# Output of a DFT surrogate for real and hypothetical materials

ML-DD-RSH-CAM run on tetragonal CaGa2S4 [I-4], V_S center (remark: further charges may be stable) finished: transition level above valence band (0/-1) = 3.70 eV
ML-r²SCAN run on Fe74Ni7B19 metallic glass (remark: a learned potential made the glass; the modulus is about 15% above a fully relaxed glass's) finished: Young's modulus = 170 GPa
ML-HSE06 run on triclinic Cu4OI2 [P-1], V_O center (remark: further charges may be stable) finished: transition level above valence band (+1/0) = 0.17 eV
ML-r²SCAN with HSE06's shift run on a-(SiO2)0.789(La2O3)0.143(MgO)0.069 (remark: a learned potential made the glass; this method failed a lab check) finished: predicted Tauc gap = 6.58 eV
ML-r²SCAN+rVV10, averaged at 300 K run on tetragonal Mg2NbN3 [P42/mnm] finished: mean hole mass = 1.09 mₑ
ML-r²SCAN run on Sr3Cd4In2 [C2/m] finished: shear modulus = 20.2 GPa
ML-HSE06 + spin-orbit coupling run on interface of Ga0.875In0.125P with GaP0.8125As0.1875, strained to GaAs (001) (remark: this method failed a lab check) finished: electron barrier from the first layer into the second = -0.03 eV
ML-r²SCAN run on tetragonal ZrCo4P2 [P42/mnm] finished: resistivity at 300 K = 67 μΩ cm
ML-r²SCAN+D3 run on a-Si7Sb27Te12Se54 (remark: a learned potential made the glass) finished: formation energy = -0.19 eV/atom
ML-r²SCAN run on rhombohedral Sr3YRhO6 [R-3c], neutral V_Y center, Y-rich finished: formation energy = 9.31 eV
ML-r²SCAN+rVV10 run on bilayer of MnSb2Te4 (remark: this method failed a lab check) finished: work of separation = 0.314 J/m²
ML-r²SCAN run on (10-12) hexagonal Y3B surface [P6322] finished: surface energy = 1.05 J/m²
ML-r²SCAN+rVV10 run on AgMg(110) coating on SrO(001) (remark: this method failed a lab check) finished: work of separation = 0.76 J/m²
ML-r²SCAN run on (0001) rhombohedral Li3TbS3 surface [R-3] (remark: 4f levels left out) finished: ionization potential = 4.95 eV
an ML model of the study of adsorption in HSE06 (starting from r²SCAN's structures) run on (201) tetragonal Nb2Sb surface [P4/nmm] finished: adsorption energy of H by HSE06 = -1.03 eV
ML-r²SCAN run on (011) orthorhombic La8InGe4As3 surface [Amm2] finished: work function = 3.08 eV
ML-r²SCAN+rVV10 with HSE06 band edges run on monoclinic ZrTeS4 [C2/m], Zr_i center, in the growth that favours it most (remark: further charges may be stable) finished: formation energy with Fermi level in mid gap = 0.37 eV
ML-r²SCAN+rVV10 with HSE06 band edges run on ScSe(100)/HgF2(111) Schottky contact (remark: this method failed a lab check) finished: electron barrier = -0.24 eV
ML-HSE06 + spin-orbit coupling run on interface of Ga0.875Al0.125Sb with AlAs, strained to GaSb (001) (remark: this method failed a lab check) finished: electron barrier from the first layer into the second = -0.27 eV
an ML model of the study of adsorption in HSE06+D4 (starting from r²SCAN+rVV10's structures) run on (105) tetragonal ordered K0.125Rb0.875Co3Se0.625S4.375 surface [I4mm] finished: adsorption energy of CO by HSE06+D4 = -1.53 eV
ML-r²SCAN+rVV10 run on C14H18CoN12O8 [P-1] finished: shear modulus = 8.0 GPa
ML-r²SCAN+rVV10 with HSE06 band edges run on Ba(110) on KBr(110) (rock salt structure) finished: electron barrier = 0.56 eV
ML-r²SCAN+rVV10 run on orthorhombic Zr4GeAs2 [Cmcm] finished: bulk modulus = 135 GPa
ML-HSE06 on a learned potential's paths run on C7H12N2O2 [P-1], O migration by the vacancy mechanism, charge: -2, path: the easiest finished: migration barrier = 1.14 eV